Surrogate-model predictions

surrogate HSE06 hybrid DFT predicts that the lithium-manganese pair (Li(Zr)–Mn(i)) in monoclinic zirconia (space group #14) has an E_bind for (Li(Zr)-Mn(i))^{3-} from Li(Zr)^{3-} + Mn(i)^{0} (energy cost of separating the pair) of 0.74 eV.

ML-estimated HSE06 hybrid DFT predicts that the aluminum-vacancy pair (AlGa–VGa) in gallium antimonide-I has an E_bind for (Al(Ga)-v(Ga))^{2-} from Al(Ga)^{0} + v(Ga)^{2-} (energy cost of separating the pair) of 0.06 eV.

estimated HSE06 hybrid DFT predicts that S on P's site next to interstitial vanadium (V, which isn't a vacancy) in zinc-blende InP (space group F-43m) has an E_bind for (S(P)-vanadium(i))^{3+} from S(P)^{+} + vanadium(i)^{2+} (energy cost of separating the pair) of -0.71 eV.

ML-HSE06 hybrid DFT predicts that phosphorus substituting for oxygen neighboring vanadium at an interstitial site in low quartz (silica) has an E_bind for (P(O)-vanadium(i))^{0} from P(O)^{-} + vanadium(i)^{+} (energy cost of separating the pair) of 2.26 eV.

ML-HSE06 hybrid DFT gives the fluorine-vacancy pair (FN–VB) in h-boron nitride an E_bind for neutral defects (energy cost of separating the pair) of 6.59 eV.

ML-estimated HSE06 hybrid DFT predicts that the hafnium-iron pair (Hf(Cd)–Fe(i)) in cubic cadmium telluride has an E_bind for (Hf(Cd)-Fe(i))^{0} from Hf(Cd)^{0} + Fe(i)^{0} (energy cost of separating the pair) of 0.32 eV.

surrogate HSE06 hybrid DFT gives the iron-chromium pair (Fe(Al)–Cr(i)) in wurtzite aluminum nitride an E_bind for (Fe(Al)-Cr(i))^{0} from Fe(Al)^{-} + Cr(i)^{+} (energy cost of separating the pair) of 1.54 eV.

ML-HSE06 hybrid DFT gives the carbon-fluorine pair (CN–FN) in wurtzite gallium nitride an E_bind for Fermi level at the valence band maximum (energy cost of separating the pair) of 0.01 eV.

ML-predicted HSE06 hybrid DFT gives the chlorine-copper pair (Cl(O)–Cu(i)) in α-alumina an E_bind for neutral defects (energy cost of separating the pair) of 2.62 eV.

surrogate HSE06 hybrid DFT gives Cl on O's site next to interstitial H in Si2N2O (space group Cmc21) an E_bind for neutral defects (energy cost of separating the pair) of 3.7 eV.

estimated HSE06 hybrid DFT predicts that the phosphorus-silicon pair (P(Si)–Si(i)) in diamond cubic silicon (space group #227) has an E_bind for neutral defects (energy cost of separating the pair) of 1.24 eV.

ML-estimated HSE06 hybrid DFT predicts that the chlorine-oxygen pair (ClC–OC) in 4H-silicon carbide has an E_bind for (Cl(C)-O(C))^{+} from Cl(C)^{+} + O(C)^{0} (energy cost of separating the pair) of 1.3 eV.

surrogate HSE06 hybrid DFT predicts that the calcium-silicon pair (CaGa–SiIn) in IGZO (space group #10) (an ordered alloy) has an E_bind for neutral defects (energy cost of separating the pair) of 3.1 eV.

surrogate HSE06 hybrid DFT gives the scandium-selenium pair (ScIn–SeAs) in CuAu-I ordered GaInAs2 (space group #115) (an ordered alloy) an E_bind for (Sc(In)-Se(As))^{+} from Sc(In)^{0} + Se(As)^{+} (energy cost of separating the pair) of 0.08 eV.

ML-predicted HSE06 hybrid DFT gives the silver-sulfur pair (AgC–SC) in cubic diamond (carbon) an E_bind for (Ag(C)-S(C))^{-} from Ag(C)^{2-} + S(C)^{+} (energy cost of separating the pair) of 5.29 eV.

surrogate HSE06 hybrid DFT gives the boron-lithium pair (BSi–LiSi) in β-silicon nitride an E_bind for (B(Si)-Li(Si))^{2-} from B(Si)^{-} + Li(Si)^{-} (energy cost of separating the pair) of 0.09 eV.

ML-HSE06 hybrid DFT gives the chlorine-hydrogen pair (Cl(i)–H(i)) in bixbyite indium oxide (space group #206) an E_bind for Fermi level at the host's own trapped hole's level (energy cost of separating the pair) of -0.1 eV.

ML-estimated HSE06 hybrid DFT predicts that Cu on Si's site next to P on O's site in HfSiO4 (space group I41/amd) has an E_bind for (Cu(Si)-P(O))^{2-} from Cu(Si)^{2-} + P(O)^{0} (energy cost of separating the pair) of 1.86 eV.

ML-predicted HSE06 hybrid DFT gives the tantalum-carbon pair (Ta(Hf)–C(i)) in m-hafnium oxide an E_bind for (Ta(Hf)-C(i))^{3-} from Ta(Hf)^{-} + C(i)^{2-} (energy cost of separating the pair) of 0.58 eV.

estimated HSE06 hybrid DFT predicts that C on O's site next to Na on Mg's site in MgO (space group Fm-3m) has an E_bind for (C(O)-Na(Mg))^{+} from C(O)^{2+} + Na(Mg)^{-} (energy cost of separating the pair) of 1.37 eV.

estimated HSE06 hybrid DFT predicts that Si on O's site next to interstitial C in anatase TiO2 (space group I41/amd) has an E_bind for Fermi level at the host's own trapped hole's level (energy cost of separating the pair) of -4.6 eV.